Estimated by a model fitted to DFT

ML-estimated r2SCAN run on β-silicon nitride in P6_3/m, interstitial palladium diffusion, +2 charge state finished: migration barrier = 0.44 eV